Predictions of a model fitted to DFT for materials that may not exist:

ML-HSE06 + spin-orbit coupling run on ZnTe₀.₃₁₂₅Se₀.₆₈₇₅/GaP₀.₃₁₂₅As₀.₆₈₇₅ interface (substrate: Ge(110)) (remark: this method failed a lab check) finished: conduction band offset (GaAs₀.₆₈₇₅P₀.₃₁₂₅ relative to ZnSe₀.₆₈₇₅Te₀.₃₁₂₅) = -0.1 eV
ML-HSE06 + spin-orbit coupling run on Zn0.5625Cd0.4375S/In0.25Al0.75As on GaAs(110) (remark: this method failed a lab check) finished: conduction band offset (In₀.₂₅Al₀.₇₅As relative to Zn₀.₅₆₂₅Cd₀.₄₃₇₅S) = 0.4 eV
ML-HSE06 + spin-orbit coupling run on Ge₀.₅₃₁₂₅Si₀.₄₆₈₇₅/Ge₀.₂₁₈₇₅Si₀.₇₈₁₂₅ interface (substrate: Ge(110)) (remark: this method failed a lab check) finished: conduction band offset (Si₀.₇₈₁₂₅Ge₀.₂₁₈₇₅ relative to Si₀.₄₆₈₇₅Ge₀.₅₃₁₂₅) = -0.2 eV
ML-HSE06 + spin-orbit coupling run on In₀.₂₅Al₀.₁₈₇₅Ga₀.₅₆₂₅P/ZnS₀.₃₇₅Se₀.₃₁₂₅Te₀.₃₁₂₅ interface (substrate: Si₀.₂₅Ge₀.₇₅(110)) (remark: this method failed a lab check) finished: conduction band offset (ZnS₀.₃₇₅Se₀.₃₁₂₅Te₀.₃₁₂₅ relative to In₀.₂₅Al₀.₁₈₇₅Ga₀.₅₆₂₅P) = -0.1 eV